Surrogate-model predictions

C-site Mo with an adjacent C vacancy [-2] in 4H-SiC was studied in surrogate r2SCAN, where its rate-limiting migration barrier equals 4.37 eV. Within ML-HSE06, Hf_i with charge +2 in TiO2 (anatase) is found to have an energy barrier for diffusion (excluding formation) of 1.67 eV.